Calculated results with some random noise added

Ti on Si's site next to a vacancy of C in 4H-SiC in P63mc was studied in approximate DFT-HSE06, where its pairing energy for (Ti_Si–V_C)• formed from Ti_Si× + V_C• (positive if bound) equals 1.16 eV.
A nearest-neighbor Sr_Hf–Sr_Hf pair in baddeleyite-type HfO2 was studied in approximate DFT-HSE06 (remark: the host may rearrange around Sr_Hf–Sr_Hf(+1); a lower state of Sr_Hf–Sr_Hf(+1) may be missing; the host may rearrange around Sr_Hf(+1); the host may rearrange around Sr_Hf(0)), where its pairing energy for (Sr_Hf–Sr_Hf)• formed from Sr_Hf× + Sr_Hf• (positive if bound) equals 0.87 eV.
Within approximate DFT-HSE06, a nearest-neighbor Be_Ga–V_Ga pair in GaN (remark: Be_Ga–v_Ga can rearrange into a lower defect) is found to have a pairing energy for (Be_Ga–V_Ga)′ formed from Be_Ga′ + V_Ga× (positive if bound) of 0.3 eV.